1. Mg4SbY5 in P4/mmm, no. 123: ML-r2SCAN plasma frequency ωp 2.59 eV
2. AsBeSb in P41212, no. 92, Be_i center: ML-r²SCAN+rVV10 with HSE06 band edges (remark: further charges may be stable) trap level Et − Ev (0/1-) 1.23 eV
3. crystalline Ba3Cu on amorphous HfO2: ML-r2SCAN (remark: a learned potential made the glass) work per unit area to separate the interface without relaxation 2.49 J/m²
4. crystalline MoZrC2 on amorphous ZrO2: ML-r2SCAN (remark: a learned potential made the glass; this method failed a lab check) Φm,eff 4.03 eV